Surrogate-model predictions

ML-predicted DFT-HSE06 gives chlorine on the phosphorus site neighboring a gallium vacancy defect (ClP–VGa) in 3C-gallium(III) phosphide (remark: shallow levels aren't counted) an ε(0/-) − Ev of 0.49 eV.